Surrogate-model predictions for known or invented materials (not first-principles results).

Pb(100)/CdSiAs2(110) interface
functional: ML-r²SCAN+rVV10 with HSE06 band edges
remark: this method failed a lab check
electron barrier: 0.8 eV

Pm-3m ScPd3(111) on Cmc21 Bi2GeO5(110)
functional: ML-r²SCAN+rVV10 with HSE06 band edges
remark: this method failed a lab check
electron barrier: 0.4 eV

NbB2(10-11)/CaBr2(010) interface
functional: ML-r²SCAN+rVV10 with HSE06 band edges
remark: this method failed a lab check
electron barrier: 2.6 eV

Pt(111)/Ba3P2O8(0001) interface
functional: ML-r²SCAN+rVV10 with HSE06 band edges
remark: this method failed a lab check
electron barrier: 5.5 eV

P21212 Pd7Se4(110) on R-3c TeO3(10-11)
functional: ML-r²SCAN+rVV10 with HSE06 band edges
remark: this method failed a lab check
electron barrier: 0.0 eV

MoB2(10-14)/BaHfN2(001) interface
functional: ML-r²SCAN+rVV10 with HSE06 band edges
remark: this method failed a lab check
electron barrier: 1.4 eV

Re(0001)/4H SiC(11-20) interface
functional: ML-r²SCAN+rVV10 with HSE06 band edges
remark: this method failed a lab check
electron barrier: 1.5 eV

TiAlN2(001) [rock salt (100)]/MoO3(100) interface
functional: ML-r²SCAN+rVV10 with HSE06 band edges
remark: this method failed a lab check
electron barrier: 0.3 eV

TbHg(110)/Rb2PtC2(10-10) interface
functional: ML-r²SCAN+rVV10 with HSE06 band edges
remark: this method failed a lab check; 4f levels left out
electron barrier: 0.6 eV

NdCd(110)/InP(110) interface
functional: ML-r²SCAN+rVV10 with HSE06 band edges
remark: this method failed a lab check; 4f levels left out
electron barrier: 0.2 eV

hexagonal NbN(10-10)/Lu2Si2O7(010) interface
functional: ML-r²SCAN+rVV10 with HSE06 band edges
remark: this method failed a lab check
electron barrier: 4.2 eV

RuO2(110)/BaCO3(101) interface
functional: ML-r²SCAN+rVV10 with HSE06 band edges
remark: this method failed a lab check
electron barrier: 4.1 eV